# A fitted model's guesses for real and hypothetical materials (not calculations)

We ran ML-DFT-HSE06 on Tl$_{3}$MnCl$_{5}$ (space group I4/mcm) and found that its estimated E$_{gap}$ is 4.11 eV.
When c-BN(110) covered by Ti$_{2}$Ga$_{3}$ is calculated with ML-r2SCAN with HSE06 band edges (remark: this method failed a lab check), the Φ$_{Bn}$ is 3.08 eV.
We ran ML-r2SCAN on a learned potential's paths on B migration by the vacancy mechanism in Sc3B4 (space group Immm) (path: the easiest) and found that its E$_{m}$ is 1.92 eV.
When YRh$_{4}$B$_{4}$ (space group P4$_{2}$/nmc) is calculated with ML-DFT-r2SCAN, the elastic shear modulus is 97 GPa.